Machine-learning estimates, not calculations

- Pb (001)/diamond-structured C (111) interface: estimated r2SCAN+rVV10 (remark: this method failed its lab check) work of separation 0.52 J/m²
- K2S3 (010) (Cmc2_1) covered by NdZn (100) (Pm-3m): estimated r2SCAN+rVV10 (remark: this method failed a lab check: work of separation) work of separation 2.38 J/m²
- P6/mmm LaCu2(10-11) on Pm-3m BaNbO3(100): estimated r2SCAN+rVV10 work of separation 1.99 J/m²
- ZrPtGe (001) (Pnma) covered by LaS (100) (Fm-3m): estimated r2SCAN+rVV10 work of separation 2.1 J/m²
- TaIr3 (100) (Pm-3m) covered by TiRu (110) (Pm-3m): estimated r2SCAN+rVV10 work of separation 5.44 J/m²
- LaRh2 (110) (Fd-3m) covered by Th (100) (Fm-3m): estimated r2SCAN+rVV10 work of separation 3.66 J/m²
- V (110)/NbC (001) interface: estimated r2SCAN+rVV10 (remark: this method has passed no lab check, and failed one on pairs that react) work of separation 4.36 J/m²
- Cu3PSe4 (010) (Pmn2_1) covered by Cs2PbCl6 (111) (Fm-3m): estimated r2SCAN+rVV10 work of separation 0.32 J/m²